Neural-network predictions for materials that may not exist (not calculations)

We ran ML-DFT-r2SCAN on TiCu<sub>2</sub>Al<sub>2</sub> (#129) and found that its DOS at the Fermi level is 0.478 per eV per atom.

When Ca<sub>2</sub>ZnCu<sub>3</sub>Sb<sub>4</sub> (#115) is calculated with ML-DFT-r2SCAN, the optical dielectric constant (imaginary part, 633 nm) is 15.4.

We ran ML-DFT-r2SCAN on Mg4SiGe3 (Pmm2) and found that its unscreened intraband plasma energy is 4.36 eV.

When B<sub>2</sub>Os<sub>3</sub>Be (#166) is calculated with ML-DFT-r2SCAN, the average sound velocity is 3.64 km s⁻¹.

We ran ML-DFT-r2SCAN on YLaPd<sub>2</sub> (#123) and found that its reflectivity for light of wavelength 633 nm is 50.8 %.

We ran ML-DFT-r2SCAN on ordered CaGdMoTa<sub>0.75</sub>Nb<sub>0.25</sub>O<sub>7</sub> (#10) and found that its magnetic energy difference ΔE = E<sub>other</sub> − E<sub>FM</sub> (lowest-energy other order) is -6 meV per magnetic atom.

When Sr<sub>4</sub>SiSe<sub>2</sub> (#11) is calculated with ML-DFT-r2SCAN, the ν is 0.261.

When Mg<sub>7</sub>CuPd<sub>4</sub>Au<sub>15</sub> (#139) is calculated with ML-DFT-r2SCAN, the absorption cross section per unit volume of a small sphere in water from 700 to 1350 nm is 3.28 μm²/μm³.

When CdSnO<sub>3</sub> (cadmium metastannate) (#161) is calculated with ML-DFT-r2SCAN, the max. longitudinal piezo coefficient e is 0.84 C/m2.

We ran ML-DFT-r2SCAN on CoRh<sub>3</sub>Zn<sub>2</sub> (#123) and found that its min. plasma freq. is 4.47 eV.

We ran ML-DFT-r2SCAN on RbSi17Ta3C14O10 (P-3m1) and found that its atomization energy per atom is 6.58 eV atom⁻¹.

We ran ML-r²SCAN+U on VFe<sub>2</sub>CrO<sub>6</sub> (#1) and found that its E is 227 GPa.

When a vacancy on the S sublattice (VS) in Y<sub>2</sub>SiAg<sub>2</sub>Sb<sub>2</sub>S<sub>9</sub> (#47) (growth conditions giving the lowest defect formation energy) is calculated with ML-r²SCAN+rVV10 with HSE06 band edges (remark: further charges may be stable), the formation energy (charge +1, Fermi level at VBM) is 0.80 eV.

We ran ML-DFT-HSE06 on Li2GeO3 (P21/c) and found that its predicted lowest direct bandgap is 5.67 eV.

We ran ML-DFT-r2SCAN on ZnGa<sub>2</sub>Pb<sub>4</sub> (#65) and found that its ε″ (interband, 2 eV) is 18.9.

When SrPdZn<sub>6</sub> (#123) is calculated with ML-DFT-r2SCAN, the reflectivity for light of wavelength 633 nm is 81.7 %.